Surrogate-model predictions

With ML-estimated HSE06, we obtain for As on Ge's site next to interstitial vanadium (V, which isn't a vacancy) in diamond-cubic Ge [Fd-3m] a binding energy (positive if they attract) (Fermi level at the conduction band's bottom) of 0.44 eV. With estimated HSE06, we obtain for a single Pd atom replacing Si next to one Fe atom in an interstitial position in diamond cubic Si [Fd-3m] a binding energy of the -1 complex of 0.88 eV. Calculations on the first-neighbour pair formed by the Ba_C substitutional defect and Sn substituting for Si in 4H-SiC with ML-predicted HSE06 yield a binding energy (positive if they attract) (Ba_C(-1) + Sn_Si(0) → Ba_C–Sn_Si(-1)) of 0.4 eV. With ML-predicted HSE06, we obtain for Y in place of one Zn atom beside Hf in place of one Ga atom in crystalline InGaZnO4, with Ga and Zn ordered in rows a binding energy associated with Hf_Ga(+1) + Y_Zn(+1) → Hf_Ga–Y_Zn(+2) of -0.14 eV. With surrogate HSE06, we obtain for the Si_Zn substitutional defect with substitutional C on the S site as its nearest neighbour in zinc-blende ZnS [F-43m] a pair binding energy at total charge +2 of 0.75 eV. With ML-HSE06, we obtain for F on Sb's site next to Si on Sb's site in zinc-blende GaSb a charge-neutral pair binding energy of 0.56 eV. With surrogate HSE06, we obtain for a Cu atom at an interstitial site beside S at an O site in beta-Ga2O3 [C2/m] a binding energy (positive if they attract) (S_O(0) + Cu_i(+1) → S_O–Cu_i(+1)) of 0.34 eV. With ML-HSE06, we obtain for a single Hf vacancy next to one Lu atom in place of a host Hf atom in monoclinic HfO2 a binding energy (positive if they attract) (Lu_Hf(-1) + v_Hf(-2) → Lu_Hf–v_Hf(-3)) of -0.02 eV. Calculations on the C-on-Si substitution adjacent to a single Li interstitial in α-quartz SiO2 with ML-estimated HSE06 yield an energy lowering upon pairing, C_Si(0) + Li_i(-1) → C_Si–Li_i(-1) of 2.17 eV. With ML-predicted HSE06, we obtain for the first-neighbour pair formed by Ge at a site normally held by Si and substitutional C on the O site in HfSiO4 [I41/amd] a binding energy (positive if they attract) (C_O(+2) + Ge_Si(0) → C_O–Ge_Si(+2)) of 1.26 eV. With ML-predicted HSE06, we obtain for substitutional Fe on the Al site directly beside Cl substituting for O in α-Al2O3 a binding energy (positive if they attract) (Cl_O(+1) + Fe_Al(0) → Cl_O–Fe_Al(+1)) of 0.38 eV. With surrogate HSE06, we obtain for a single Li atom replacing Ti as a nearest neighbour of the F interstitial in rutile TiO2 a binding energy associated with Li_Ti(-3) + F_i(-1) → Li_Ti–F_i(-4) of 0.09 eV. With ML-predicted HSE06, we obtain for Hf on In's site next to interstitial H in zinc-blende InP an energy released by the reaction Hf_In(+1) + H_i(+1) → Hf_In–H_i(+2) of -0.25 eV. With surrogate HSE06, we obtain for a Cd_Ga substitution next to an extra, interstitial manganese atom in wurtzite GaN an energy lowering upon pairing, Cd_Ga(-1) + Mn_i(0) → Cd_Ga–Mn_i(-1) of 0.35 eV. With surrogate HSE06, we obtain for the 1NN complex of one Cu atom in place of a host Ga atom with Y occupying one Ga site in ZB GaAs a complex binding energy with E_F at mid-gap of 0.08 eV. Calculations on Ga substituting for Al next to Ge replacing an Al atom in rhombohedral LaAlO3 [R-3c] with ML-HSE06 yield a reaction energy gain for Ga_Al(+1) + Ge_Al(+1) → Ga_Al–Ge_Al(+2) of -0.08 eV. With ML-predicted HSE06, we obtain for a barium atom occupying a gallium site next to substitutional tungsten on the indium sublattice in In0.5Ga0.5As, with In and Ga in alternate (001) planes (the real alloy is mostly random) a reaction energy gain for Ba_Ga(0) + W_In(+2) → Ba_Ga–W_In(+2) of 0.73 eV. Calculations on the Ga_Zr substitutional defect and W on the Zr sublattice side by side in baddeleyite (ZrO2) with surrogate HSE06 yield a pair binding energy (Ga_Zr(-1) + W_Zr(-1) + e⁻ → Ga_Zr–W_Zr(-3)) of 0.01 eV. Calculations on substitutional Ca on the In sublattice paired with interstitial Co in bixbyite In2O3 with surrogate HSE06 yield a binding energy (positive if they attract) (Fermi level at mid-gap) of 1.16 eV. With surrogate HSE06, we obtain for a nearest-neighbor pair of Ti in place of one Y atom and Ca in place of one Y atom in cubic Y2O3 [Ia-3] a binding energy associated with Ca_Y(0) + Ti_Y(+1) → Ca_Y–Ti_Y(+1) of 0.44 eV. With surrogate HSE06, we obtain for interstitial N beside Lu in place of one Mg atom in rock-salt MgO a binding energy (positive if they attract) (Lu_Mg(+1) + N_i(-1) → Lu_Mg–N_i(0)) of 0.93 eV. Calculations on the Ti_B-Li_i complex in h-BN [P63/mmc] with ML-predicted HSE06 yield a E_B (neutral) of 2.8 eV. With ML-predicted HSE06, we obtain for the 1NN complex of one B atom in place of a host Si atom with substitutional Ta on the Si site in SiGe, ordered as zinc blende (the real alloy is random) a binding energy of the complex formed via B_Si(-1) + Ta_Si(0) → B_Si–Ta_Si(-1) of 0.15 eV. Calculations on a Ca_Hf substitution next to a Cu atom at an interstitial site in HfZrO4 [Pc] (an ordered alloy) with ML-predicted HSE06 yield a pair binding energy at total charge 0 of 1.01 eV. Calculations on a complex of the C-on-W substitution and the Sc-on-W substitution at nearest-neighbour separation in tungstenite (WS2) [P63/mmc] with ML-estimated HSE06 yield a binding energy, neutral complex from neutral partners of 0.78 eV. Calculations on the As_C-Cr_i pair in cubic diamond (C) with ML-estimated HSE06 yield a binding energy of the pair in charge state -1 of 3.19 eV. With estimated HSE06, we obtain for Sr substituting for Si beside Mg at a Si site in β-Si3N4 [P63/m] a binding energy (Fermi level at mid-gap) of -1.2 eV. With ML-estimated HSE06, we obtain for N on the O sublattice next to the Sb-on-La substitution in hexagonal La2O3 a binding energy of the -3 complex of 0.21 eV. Calculations on a Zn interstitial beside a Cl_i interstitial in wurtzite ZnO [P63mc] with surrogate HSE06 yield a stabilization energy of the pair in Cl_i(+1) + Zn_i(+2) → Cl_i–Zn_i(+3) of -0.78 eV. Calculations on Al occupying one Ge site in the first coordination shell of the C_i defect in quartz-type GeO2 with ML-estimated HSE06 yield a binding energy (attraction positive) for Al_Ge(0) + C_i(+2) → Al_Ge–C_i(+2) of 1.29 eV. Calculations on a complex of La replacing a Ca atom and Re substituting for Ca in fluorite CaF2 with ML-predicted HSE06 yield a pair binding energy at total charge -2 of 1.04 eV. Calculations on the Ca-on-B substitution paired with a single Cl atom replacing As at nearest-neighbour distance in cubic BAs [F-43m] with ML-HSE06 yield a charge-conserving binding energy for Ca_B(-1) + Cl_As(+1) → Ca_B–Cl_As(0) of 1.74 eV.